Crystal; Space group; Method; Volume [Å³/atom]
SrSiC6; P6/mmm, no. 191; ML-r2SCAN+D4; 13
C14H32N2O8P2; P-1, no. 2; ML-r2SCAN+rVV10; 8.3